ML estimates for known or invented materials (not calculations):

We ran ML-r2SCAN+rVV10 on CsTh₂As₂P [P2₁] and found that its electron effective mass is 0.6 m_e.

We ran ML-r2SCAN+rVV10 on SrAg2SiSe4 [I222] and found that its electron effective mass is 0.23 m_e.

When Cs₂K₃RuSe₆ [C2/m] is calculated with ML-DFT (r2SCAN), the electron effective mass is 3 m_e.

We ran ML-DFT (r2SCAN) on TlGd₂CuS₄ [Cmcm] and found that its electron effective mass is 0.9 m_e.

We ran ML-r2SCAN+rVV10 on Sb₂SSe₂ [R3̄m] and found that its electron effective mass is 0.17 m_e.

We ran ML-r2SCAN+rVV10 on C₁₃H₁₆N₄O₄S [P1̄] and found that its electron effective mass is 9 m_e.

When C₄H₉NO₂S [P4/nmm] is calculated with ML-r2SCAN+rVV10, the electron effective mass is 2.3 m_e.

We ran ML-DFT (r2SCAN) on AgAlO2 [P31m] and found that its electron effective mass is 0.5 m_e.

When GaSiAsO₅ [C2/c] is calculated with ML-r2SCAN+rVV10, the electron effective mass is 1.4 m_e.

When Sr₃(SeO₃)₂Br₂ [P3̄m1] is calculated with ML-DFT (r2SCAN), the electron effective mass is 1.2 m_e.

When Zn2InAsN4 [Pmn21] is calculated with ML-DFT (r2SCAN), the electron effective mass is 0.17 m_e.

When Mg₄Ga₆Se₄S₉ [C2/m] is calculated with ML-r2SCAN+rVV10, the electron effective mass is 0.26 m_e.

When LiMgTi₂V₇O₂₀ [R3] is calculated with ML-r2SCAN+U, the electron effective mass is 10 m_e.

When C₁₂H₂₂IPSi [P2₁] is calculated with ML-r2SCAN+rVV10, the electron effective mass is 3 m_e.

We ran ML-DFT (r2SCAN) on TiGeO₄ [Pmn2₁] and found that its electron effective mass is 1.2 m_e.

We ran ML-DFT (r2SCAN) on V₈ZnHg₈Se₂₀O₃ [Cm] and found that its electron effective mass is 4 m_e.

When ScPS₃ [P2₁/m] is calculated with ML-r2SCAN+rVV10, the electron effective mass is 0.7 m_e.

We ran ML-r2SCAN+rVV10 on Cs₂Mg₃Se₄ [Ibam] and found that its electron effective mass is 0.27 m_e.

We ran ML-DFT (r2SCAN) on K3Tl(ZrO3)2 [P-3] and found that its electron effective mass is 1.1 m_e.

When Tl2YNpTe4 [P2/m] is calculated with ML-r2SCAN+rVV10, the electron effective mass is 0.8 m_e.

When C₁₅H₁₁N₃O₆ [P1̄] is calculated with ML-r2SCAN+rVV10, the electron effective mass is 8 m_e.

We ran ML-DFT (r2SCAN) on HfNb₄O₈ [Cmce] and found that its electron effective mass is 3 m_e.

When RbGdCdS₃ [Cmcm] is calculated with ML-r2SCAN+rVV10, the electron effective mass is 1.8 m_e.

We ran ML-r2SCAN+rVV10 on NaTlGa₄Te₄S₄ [P1̄] and found that its electron effective mass is 0.5 m_e.